Estimated by a model fitted to DFT

## 2H-WS2 [P63/mmc], Cu on W's site next to interstitial H
ML-HSE06 results
pairing energy (energy released on pairing) for (Cu(W)–H(i))^0 formed from Cu(W)^1- + H(i)^1+: 1.19 eV

## calcium fluoride [Fm-3m], tantalum diffusing interstitially, fluorite-type, +2 charge state
surrogate HSE06 results
migration barrier: 2.15 eV